These calculated values have been blurred a little, so none is exact.

In approximate HSE06 with spin–orbit coupling, the conduction band lineup (InAs₀.₉₃₇₅P₀.₀₆₂₅ measured from In₀.₂₅Al₀.₇₅Sb) associated with the Al₀.₇₅In₀.₂₅Sb–InP₀.₀₆₂₅As₀.₉₃₇₅ heterointerface, (001) orientation, at the in-plane lattice constant of AlSb is -1.4 eV.
For the K₀.₅Ag₀.₅Ta₀.₂₅Nb₀.₇₅O₃–KNb₀.₂₅Ta₀.₇₅O₃ heterointerface, (001) orientation, at the in-plane lattice constant of NaTaO₃ (remark: this method failed a lab check: barrier for electrons), the conduction band lineup (KTa₀.₇₅Nb₀.₂₅O₃ measured from K₀.₅Ag₀.₅Ta₀.₂₅Nb₀.₇₅O₃) at the approximate dielectric-dependent hybrid with spin–orbit coupling level of theory is 0.10 eV.
Approximate HSE06 with spin–orbit coupling conduction band lineup (In₀.₁₂₅Ga₀.₈₇₅P₀.₆₈₇₅Sb₀.₃₁₂₅ measured from In₀.₃₇₅Al₀.₃₇₅Ga₀.₂₅P) for the In₀.₃₇₅Al₀.₃₇₅Ga₀.₂₅P–In₀.₁₂₅Ga₀.₈₇₅P₀.₆₈₇₅Sb₀.₃₁₂₅ heterointerface, (001) orientation, at the in-plane lattice constant of GaAs: about 0.1 eV.
In the approximate HSE06 with spin–orbit coupling description of the Cd₀.₄₃₇₅Hg₀.₅₆₂₅S–MgTe₀.₀₆₂₅Se₀.₉₃₇₅ heterointerface, (001) orientation, at the in-plane lattice constant of InP, the conduction band lineup (MgSe₀.₉₃₇₅Te₀.₀₆₂₅ measured from Hg₀.₅₆₂₅Cd₀.₄₃₇₅S) is 1.8 eV.
